# Properties predicted by machine learning for possibly hypothetical materials

| crystal | space group | system | theory | swap energy ΔE_swap for two nearby atoms [eV] |
|---|---|---|---|---|
| orthorhombic Ni2Ge | - | nickel–germanium anti-site defect pair, charge: 0 | ML-r2SCAN | 1.99 |
| MoW3Te8 | P-6m2 | molybdenum–tellurium anti-site defect pair, charge: 0 | ML-r2SCAN | 6.16 |
| CoPtSr | P6_3/mmc | platinum–cobalt anti-site defect pair, charge: 0 | ML-r2SCAN | 0.67 |
| CaFeCo8Si4 | I4/mcm | Co and Si on each other's sites, charge: 0 | ML-r2SCAN | 0.90 |
| TiY3O6 | Pm | titanium–oxygen anti-site defect pair, charge: 0 | ML-r2SCAN | 7.54 |
| WS2 | R3m | tungsten–sulfur anti-site defect pair, charge: 0 | ML-r²SCAN+rVV10 | 10.70 |
| LaAsSe | Pnma | arsenic–lanthanum anti-site defect pair, charge: 0 | ML-r2SCAN | 4.66 |
| Hf11Ge10 | C2/c | germanium–hafnium anti-site defect pair, charge: 0 | ML-r2SCAN | 4.01 |
| SnCoSc2 | Fm-3m | tin–cobalt anti-site defect pair, charge: 0 | ML-r2SCAN | 1.13 |
| Nb7B4C4 | Immm | B and Nb on each other's sites, charge: 0 | ML-r2SCAN | 11.07 |
| PdCu4Zr | F-43m | copper–palladium anti-site defect pair, charge: 0 | ML-r2SCAN | 0.49 |
| BTe2 | P-3m1 | B and Te on each other's sites, charge: 0 | ML-r²SCAN+rVV10 | 3.14 |
| WMnSr2O6 | R3m | manganese–tungsten anti-site defect pair, charge: 0 | ML-r²SCAN+U | 2.45 |
| RuSiO5 | P4/nmm | ruthenium–oxygen anti-site defect pair, charge: 0 | ML-r2SCAN | 6.49 |
| Si7Ni10Sb7 | Pmm2 | nickel–silicon anti-site defect pair, charge: 0 | ML-r2SCAN | 1.57 |
| BeTeSn2P4 | I-4 | beryllium–tellurium anti-site defect pair, charge: 0 | ML-r2SCAN | 1.97 |
| Fe2GeO5 | Pnma | Fe and Ge on each other's sites, charge: 0 | ML-r²SCAN+U | 1.24 |
| AlFe2Ba3O9 | P-3m1 | barium–aluminum anti-site defect pair, charge: 0 | ML-r²SCAN+U | 4.81 |
| TlMg2Ag | Fm-3m | silver–magnesium anti-site defect pair, charge: 0 | ML-r2SCAN | 0.31 |
| Lu2B4O9 | Pnma | oxygen–lutetium anti-site defect pair, charge: 0 | ML-r2SCAN | 10.40 |
| Ti3VN4 | Pm-3m | Ti and V on each other's sites, charge: 0 | ML-r2SCAN | 0.22 |
| NbLi7O6 | R3 | lithium–niobium anti-site defect pair, charge: 0 | ML-r2SCAN | 2.11 |
| Mn2Te3Sn | Cmmm | tin–manganese anti-site defect pair, charge: 0 | ML-r2SCAN | 0.50 |
| Nb2MgCa3O9 | P1 | magnesium–niobium anti-site defect pair, charge: 0 | ML-r2SCAN | 0.86 |